Task: estimate the ML-DFT-r2SCAN result for crystalline Au3Ni on an a-Al2O3 substrate, with 7 interfacial O atoms per nm² (remark: a learned potential made the glass; this method failed a lab check).
Answer: WF_eff 6.49 eV

Task: estimate the ML-DFT-r2SCAN result for Ta–La–Al–O glass (13.2 at.% Ta, 12.8 at.% La, 8.7 at.% Al and 65.3 at.% O) (remark: a learned potential made the glass).
Answer: predicted bandgap energy with band tails included 4.09 eV

Q: What does ML-DFT-r2SCAN give for a (10-10) slab of Zn2IrGe [P63/mmc]?
A: The E_vac − EF is 4.54 eV.

Task: estimate the ML-r2SCAN+rVV10 result for a (100) slab of NpScTl2Se4 [Pbam].
Answer: surface formation energy 0.47 J/m2

Task: estimate the ML-r2SCAN with HSE06 band edges result for a sulfur dopant on a fluorine site (SF) in hexagonal tungsten bronze-type aluminum fluoride (remark: further charges may be stable).
Answer: ε(-/0) − Ev 6.58 eV

Task: estimate the ML-DFT-HSE06 result for CaBaSe2 [P-6m2].
Answer: predicted energy gap 2.64 eV

Task: estimate the ML-DFT-r2SCAN result for Mg9V7 [P3121].
Answer: bulk modulus B0 61 GPa

Task: estimate the ML-DFT-r2SCAN result for Ga5O6(LaO3) [Cmc21].
Answer: lattice contribution to the thermal conductivity at 300 K (directional average, single isotope per element, r2SCAN + BTE) 2.34 W m-1 K-1

Task: estimate the ML-r2SCAN+rVV10 with HSE06 band edges result for WO3(001) covered by Sb2S3(100).
Answer: valence band offset of Sb2S3 with respect to WO3 1.71 eV

Q: What does ML-RPBE give for a (102) slab of GaIn2Ba [Amm2]?
A: The hydrogen adsorption energy calculated with the RPBE functional is -0.05 eV.

Q: What does ML-DFT-HSE06 give for a platinum self-interstitial (Pt_{i}) in Ca5Ag8P30Pt12 [P-1] (remark: further charges may be stable)?
A: The ε(0/+) − Ev is 0.36 eV.

Q: What does ML-BEEF-vdW, on RPBE's structures give for a (001) slab of Rh3MnTi2 [Amm2]?
A: The adsorption energy ΔE_ads of OH calculated with the BEEF-vdW functional is -1.25 eV.

Q: What does ML-r2SCAN+rVV10 give for Sn7CsSe14 [R-3]?
A: The ΔHf is -0.50 eV per atom.

Task: estimate the ML-DFT-r2SCAN result for WTaNa2O6 [R32].
Answer: intrinsic resistivity at 300 K 22.0 μΩ-cm

Task: estimate the ML-r2SCAN+rVV10 result for BiBa3As [Pbcn] (remark: without LO-TO splitting).
Answer: highest phonon wavenumber at q = 0 (without LO–TO splitting) 154 1/cm

Q: What does ML-r2SCAN+rVV10 give for Au2GeTe2Pt [Imm2]?
A: The bulk modulus B0 is 90 GPa.

Task: estimate the ML-DFT-HSE06 result for a (001) slab of Nb2SbO6F [Imma] (from the bulk band edges).
Answer: ionisation energy 7.59 eV

Q: What does ML-r2SCAN+rVV10 give for Fm-3m KF(100) on I41/a NbO2(100) (remark: this method failed a lab check)?
A: The ideal work of separation (W_sep) is 0.50 J/m2.

Q: What does ML-DFT-r2SCAN give for Ga3CuLa2 [C2221]?
A: The ΔHf is -0.60 eV per atom.

Q: What does ML-r2SCAN+rVV10 with HSE06 band edges give for Mn vacancy in Mg4MnTe5 [P4/nmm] (in the growth that favours it most) (remark: further charges may be stable)?
A: The defect formation energy at mid-gap is 0.30 eV.

Q: What does ML-DFT-r2SCAN give for Ti–Al–O–N glass (21.9 at.% Ti, 18.7 at.% Al, 34.4 at.% O and 24.9 at.% N) (remark: a learned potential made the glass)?
A: The static k value is 21.2.

Task: estimate the ML-r2SCAN+rVV10 result for Zn6SnTe8 [P-42m].
Answer: ΔHf -0.43 eV per atom

Task: estimate the ML-r2SCAN+rVV10 result for LaCa3AsTe2Se [R3m].
Answer: bulk modulus B0 49.5 GPa

Task: estimate the ML-HSE06 + SOC result for an In0.1875Ga0.8125As/In0.5Al0.5P heterostructure (substrate: Si0.75Ge0.25(001)) (remark: this method failed a lab check).
Answer: conduction band offset of In0.5Al0.5P with respect to In0.1875Ga0.8125As 0.15 eV

Task: estimate the ML-r2SCAN+rVV10 with HSE06 band edges result for Rb2S3(100) covered by K3P(0001).
Answer: valence band offset of K3P with respect to Rb2S3 1.53 eV

Q: What does ML-DFT-r2SCAN give for a (001) slab of InBaAs [P4/nmm]?
A: The E_vac − EF is 2.62 eV.

Q: What does ML-HSE06 on a learned potential's paths give for interstitial lithium diffusion in W2LiO4I2Br3 [P-1] (ion charge: 2, path: the easiest)?
A: The migration energy ΔEm is 0.37 eV.

Q: What does ML-HSE06, on the structure from r2SCAN+U give for Mo2Ni3Cu6Ti3Sc4O25 [P-1]?
A: The optical permittivity ε_opt is 5.97.

Q: What does ML-DFT-r2SCAN give for amorphous Fe68B21Ta11 (remark: a learned potential made the glass; the modulus is about 15% above a fully relaxed glass's)?
A: The E-modulus is 179 GPa.

Q: What does ML-DFT-r2SCAN give for Ti3Zr on an a-HfSiO4 substrate (remark: a learned potential made the glass; this method failed a lab check)?
A: The WF_eff is 3.94 eV.

Task: estimate the ML-DFT-r2SCAN result for Sn2Rb2O3 [P42/m] (remark: without LO-TO splitting).
Answer: highest phonon wavenumber at q = 0 (without LO–TO splitting) 648 1/cm

Task: estimate the ML-DFT-r2SCAN result for Ir3Sc4Ge [R-3m].
Answer: bare plasma frequency ωpl 3.85 eV